Estimated by a model fitted to DFT

ML-estimated HSE06 gives the nearest-neighbour pair of an extra Cu atom between lattice sites and a single F interstitial in m-HfO2 a binding energy (positive if they attract) (Fermi level at mid-gap) of 0.64 eV.